| formula | space group | method | result |
|---|---|---|---|
| Ni$_2$F | No. 164 | ML-r²SCAN | D(E$_F$) 0.510 per eV per atom |
| TeS$_2$ | No. 1 | ML-r²SCAN+rVV10 and r²SCAN | binding energy of the electron polaron 15 meV |